Every entry in this file is a machine-learned estimate of what the listed functional would return, not a calculated or measured result. Some random noise has been added.

If estimated HSE06 is used for the first-neighbour pair formed by P occupying one O site and one Re atom in place of a host Mg atom in MgO, the resulting pairing energy (isolated neutral defects minus neutral pair, positive if bound) is about 4.9 eV.
The defect binding energy (pair and separate parts all uncharged, positive means bound) for an interstitial Co atom and Ga at a site normally held by Si side by side in Si (Fd-3m), according to estimated HSE06, is 1.55 eV.
If estimated r2SCAN is used for the Pd(111)/ZrO2(111) (baddeleyite structure) interface with 4.0e14 atoms/cm² of O (remark: not checked against measurements), the resulting relaxed separation work is 0.7 J/m2.
According to estimated HSE06, the pair binding strength (energy by which the neutral pair lies below its separate neutral constituents) for the nearest-neighbour pair of a single Cr atom replacing Hf and the Cd-on-Hf substitution in HfO2 (Pca21) equals 1.6 eV.
